Task: estimate the ML-r²SCAN result for tetragonal Al1 Hf1 Ta1 Zr1 (space group P4mm).
Answer: plasma frequency ω$_{p}$ 4.14 eV

Q: What does ML-r²SCAN give for tetragonal Sn2 Ta1 Zn5 (space group P$\bar{4}$m2)?
A: The plasma frequency ω$_{p}$ is 4.49 eV.

Task: estimate the ML-r²SCAN result for trigonal As1 Fe2 Mg2 Nb4 Sn1 (space group P3m1).
Answer: plasma frequency ω$_{p}$ 1.88 eV

Task: estimate the ML-r²SCAN result for tetragonal Ni5 P1 Sb1 (space group P4/mmm).
Answer: plasma frequency ω$_{p}$ 4.37 eV

Q: What does ML-r²SCAN give for orthorhombic Ca4 Ni3 Zn1 (space group Pmm2)?
A: The plasma frequency ω$_{p}$ is 3.38 eV.

Task: estimate the ML-r²SCAN result for Fe2CoSi (space group Cmcm).
Answer: r2SCAN plasma frequency 5.01 eV

Task: estimate the ML-r²SCAN result for hexagonal Dy1 Li1 Sn1 (space group P6$_{3}$mc).
Answer: plasma frequency ω$_{p}$ 1.85 eV

Q: What does ML-r²SCAN give for orthorhombic Fe2 Ir4 Mg6 Sr3 (space group C222)?
A: The plasma frequency ω$_{p}$ is 2.37 eV.

Task: estimate the ML-r²SCAN+rVV10, from the Fermi surface result for tetragonal Lu1 O8 Pb1 Sn2 (space group P4$_{2}$/mnm).
Answer: mean intraband plasma frequency 1.53 eV

Task: estimate the ML-r²SCAN result for tetragonal Au4 Mn1 Nb1 Sc2 (space group I4/mcm).
Answer: plasma frequency ω$_{p}$ 3.68 eV

Q: What does ML-r²SCAN give for orthorhombic Co1 Cr1 Cu1 (space group Pnma)?
A: The plasma frequency ω$_{p}$ is 2.57 eV.

Q: What does ML-r²SCAN give for hexagonal Bi7 Rh7 V6 (space group P6$_{3}$mc)?
A: The plasma frequency ω$_{p}$ is 1.26 eV.

Q: What does ML-r²SCAN give for tetragonal Mg1 Ni2 Pd5 (space group I4/mmm)?
A: The plasma frequency ω$_{p}$ is 4.61 eV.

Task: estimate the ML-r²SCAN result for rhombohedral Pd4 Sc1 Sn2 Y1 (space group R$\bar{3}$m).
Answer: plasma frequency ω$_{p}$ 4.63 eV

Q: What does ML-r²SCAN give for Sr8TiNb7Ge8 (space group I4mm)?
A: The plasma frequency ω$_{p}$ is 1.99 eV.

Q: What does ML-r²SCAN give for rhombohedral Mg1 Mn2 Ni2 Rh12 Sc1 (space group R$\bar{3}$m)?
A: The plasma frequency ω$_{p}$ is 3.27 eV.